Estimated by a model fitted to DFT

technetium(0001) [P63/mmc]/titanium carbide (100) [Fm-3m] interface
functional: surrogate r²SCAN+rVV10
interfacial work of separation: 3.8 J m-2

Fm-3m LaN(100) on I4/mcm Ba3TiS5(001)
functional: surrogate r²SCAN+rVV10
interfacial work of separation: 0.5 J m-2

Fm-3m Co2MnSi(111) on Fm-3m Cs2TeBr6(111)
functional: surrogate r²SCAN+rVV10
remark: this method failed a lab check: work of separation
interfacial work of separation: 1.1 J m-2

cadmium silicon arsenide (101) [I-42d]/barium stannate (110) [Pm-3m] interface
functional: surrogate r²SCAN+rVV10
interfacial work of separation: 0.8 J m-2

barium zincate (10-10) [P3121]/Ag2SiS3(10-1) [P21/c] interface
functional: surrogate r²SCAN+rVV10
interfacial work of separation: 0.7 J m-2

dicalcium germanide (100) [Pnma]/CaCd2Sb2(10-11) [P-3m1] interface
functional: surrogate r²SCAN+rVV10
interfacial work of separation: 1 J m-2

Mn2Au(110) [I4/mmm]/Sb2TeSe2(0001) [R3m] interface
functional: surrogate r²SCAN+rVV10
remark: this method failed a lab check: work of separation
interfacial work of separation: 0.9 J m-2

yttrium monoselenide (100) [Fm-3m]/calcium selenide (100) [Fm-3m] interface
functional: surrogate r²SCAN+rVV10
remark: this method failed a lab check: work of separation
interfacial work of separation: 1.2 J m-2

zirconium(0001)/yttrium orthovanadate (110) interface
functional: surrogate r²SCAN+rVV10
remark: this method failed a lab check: a work of adhesion's change between two substrates
interfacial work of separation: 2.3 J m-2

ytterbium(111) [Fm-3m]/Zr3Al3C5(0001) [P63/mmc] interface
functional: surrogate r²SCAN+rVV10
interfacial work of separation: 2.1 J m-2

P63/mmc MnBi(10-10) on P63/mmc BN(0001)
functional: surrogate r²SCAN+rVV10
remark: this method failed a lab check: work of separation
interfacial work of separation: 0.2 J m-2

titanium silicon carbide (0001) [P63/mmc]/NbGa3(001) [I4/mmm] interface
functional: surrogate r²SCAN+rVV10
interfacial work of separation: 4.2 J m-2

P-3m1 Ni2In3(10-10) on Fm-3m MgSe(100)
functional: surrogate r²SCAN+rVV10
remark: this method failed a lab check: work of separation
interfacial work of separation: 0.7 J m-2

scandium monosulfide (100) [Fm-3m]/TiRu(100) [Pm-3m] interface
functional: surrogate r²SCAN+rVV10
interfacial work of separation: 2.7 J m-2

zirconium diboride (11-20) [P6/mmm]/gadolinium tantalate (001) [P2/c] interface
functional: surrogate r²SCAN+rVV10
remark: this method failed a lab check: work of separation
interfacial work of separation: 1.8 J m-2

titanium aluminide (101)/Si-terminated ruthenium monosilicide (111) interface
functional: surrogate r²SCAN+rVV10
remark: this method has passed no lab check, and failed one on pairs that react
interfacial work of separation: 3.3 J m-2

gallium arsenide (110) [F-43m]/barium calcium tungstate (112) [I4/m] interface
functional: surrogate r²SCAN+rVV10
interfacial work of separation: 1 J m-2

I41/amd Sn(100) on I-42d MgGeP2(110)
functional: surrogate r²SCAN+rVV10
remark: this method failed a lab check: work of separation
interfacial work of separation: 0.8 J m-2

I41/amd YPO4(110) on P42/mnm TiO2(110)
functional: surrogate r²SCAN+rVV10
interfacial work of separation: 0.3 J m-2

P-31c Ti3O(10-10) on R-3m MgCN2(01-12)
functional: surrogate r²SCAN+rVV10
remark: this method failed a lab check: work of separation
interfacial work of separation: 1.2 J m-2

Pmn21 WTe2(001) on P63/mmc Tm(10-11)
functional: surrogate r²SCAN+rVV10
interfacial work of separation: 2 J m-2

indium(101) [I4/mmm]/barium orthovanadate (01-15) [R-3m] interface
functional: surrogate r²SCAN+rVV10
remark: this method failed a lab check: work of separation
interfacial work of separation: 0.6 J m-2

Imm2 Cu2SnTe3(010) on Pm-3n Nb3Pt(110)
functional: surrogate r²SCAN+rVV10
interfacial work of separation: 2.9 J m-2

tantalum disilicide (10-10) [P6422]/ZrW2(110) [Fd-3m] interface
functional: surrogate r²SCAN+rVV10
interfacial work of separation: 5.3 J m-2